Approximate values from a learned model for materials that may not exist.

When the a-Y0.6Tm0.4O1.5–gallium antimonide interface is calculated with ML-r2SCAN with hybrid band edges (remark: a learned potential made the glass; this method failed a lab check; 4f levels left out), the electron barrier is 2.12 eV.

When the a-Ga0.7Ba0.3O1.35–gallium nitride interface is calculated with ML-r2SCAN with hybrid band edges (remark: a learned potential made the glass; this method failed a lab check), the electron barrier is 0.94 eV.

We ran ML-r2SCAN with hybrid band edges on the a-Tm0.8As0.2O1.7–gallium nitride interface (remark: a learned potential made the glass; this method failed a lab check; 4f levels left out) and found that its electron barrier is 1.49 eV.

We ran ML-r2SCAN with hybrid band edges on the a-SiO1.71N0.19–AlGaAs2 interface (remark: a learned potential made the glass; this method failed a lab check) and found that its electron barrier is 2.81 eV.

When the a-TbNbO4–4H-SiC interface is calculated with ML-r2SCAN with hybrid band edges (remark: a learned potential made the glass; this method failed a lab check; 4f levels left out), the electron barrier is -0.24 eV.

We ran ML-r2SCAN with hybrid band edges on the a-Be0.7Al0.3S1.15–gallium nitride interface (remark: a learned potential made the glass; this method failed a lab check) and found that its electron barrier is 1.98 eV.

When amorphous Ti0.9Ca0.1O1.9 on 4H-SiC is calculated with ML-r2SCAN with hybrid band edges (remark: a learned potential made the glass; this method failed a lab check), the electron barrier is -0.41 eV.

We ran ML-r2SCAN with hybrid band edges on the a-Si0.9B0.1O1.95–1L tungsten disulfide interface (remark: a learned potential made the glass; this method failed a lab check) and found that its electron barrier is 2.98 eV.